Machine-learning estimates, not calculations

Formula, Theory, Remark, Ideal work of separation (W_sep) [J/m²]
cubic ZrRu (111)/tetragonal SmSF (001) stack, ML-estimated r2SCAN+rVV10, this method failed a lab check: work of separation, 2.3
F-43m NbFeSb(100) on Pnma SrHfO3(010), ML-estimated r2SCAN+rVV10, -, 1.7